Estimates, from a fitted model

Each compound, then its ML-estimated thermal conductivity κ [W/(m K)]
BaK2S2: 2.4
AgDyZnSe3: 0.79
TiSiSe4: 1.5
Sr3Al2P4: 2.4
Nd0.8Sm0.2AlO3: 4.4
Rb3Zr7BBr20: 0.65
YbMg2Cl2: 4.1
manganese disilicide: 10